Surrogate-model predictions (not first-principles results).

Q: What does ML-r²SCAN+rVV10 with HSE06 band edges give for Y(10-10)/1L-BiOBr (remark: this method failed a lab check)?
A: The electron Schottky barrier is -0.6 eV.

Q: What does ML-r²SCAN+rVV10 with HSE06 band edges give for Nb(110)/1L-antimonene (remark: this method failed a lab check)?
A: The electron Schottky barrier is 0.8 eV.